BeSe2 (Pa-3) was studied in ML-DFT (r2SCAN), where its electronic polarizability equals 8.9 Å³ per formula unit.